Surrogate-model predictions

| Crystal | Symmetry | Case | Theory | Remark | Transition level above valence band (+1/0) [eV] |
|---|---|---|---|---|---|
| 4H-SiC | P63mc | interstitial N next to Cl at a site normally held by C | surrogate HSE06 | shallow levels aren't counted | 2.46 |